Estimates, from a fitted model

Columns: ML-estimated band gap [electron volts]; ML-estimated volume per atom [Å³/atom]; ML-estimated thermal conductivity [W/(cm K)]
Ba0.97Mg0.03Fe1.79Se3 (Pnma) = 0.20, 25.3, 0.0144
CrSe2.55O0.45 = 0.72, 20.5, 0.0225
K2Mg0.8Zn0.2V2O7 = 3.09, 16.13, 0.0173
Na0.6K1.4NbCuSe4 = 2.09, 28.2, 0.0087
In0.56Ga0.44P = 1.88, 23.0, 0.154
Gd2Ba2GeO7 = 5.13, 15.77, 0.0165
Li2Ga1.8Al0.2SiTe6 = 1.56, 29.0, 0.0154
Li0.75Cs0.25N2H5 = 4.37, 9.18, 0.0190
Fe(BrO3)3 (P63) = 2.42, 14.90, 0.0248
Cd0.99Cu0.01S = 2.41, 24.9, 0.108
RbGd0.95Dy0.05S2 = 3.76, 27.8, 0.0197
Sr2HoTaO6 = 4.62, 14.06, 0.0259
FeAuN = 0.62, 13.07, 0.122
CaWO3 = 0.59, 11.93, 0.0485
K2In3Cu0.2Ag0.8Se6 = 1.65, 29.7, 0.0068
Sr2Tb2NiH6O9 = 3.73, 10.36, 0.0179
KEuGe0.75Si0.25S4 (P21) = 1.71, 25.2, 0.0122
InAs0.51Sb0.49 = 0.13, 30.8, 0.084
Ba0.85Nb2S6Sn0.15 = 1.25, 23.0, 0.0117
Cs3LaBr5.7Cl0.3 = 5.43, 43.7, 0.00458
Cs6Be4C6O19 = 6.56, 16.18, 0.0161
RbLu2Ag3Se5 = 1.73, 25.1, 0.0065
MgCu2SnSe4 = 1.18, 23.8, 0.0266
CaSe0.95S0.05 = 4.00, 25.9, 0.071
Ba0.1Sr1.9ZnWO6 = 3.65, 12.60, 0.0246
Cs2ZrBr2Cl4 = 4.05, 32.8, 0.0056
Cs2CdGe2.94Ti0.06Se8 = 2.12, 31.4, 0.0053
PSe5Hg6Br = 1.68, 27.2, 0.00354
Ba2Bi2Se5 = 0.88, 31.4, 0.0068
Cr4InAsS9 = 1.03, 18.83, 0.0157
Sr12Si9N20 = 3.78, 14.52, 0.0376
KTbS4 = 2.42, 23.7, 0.0184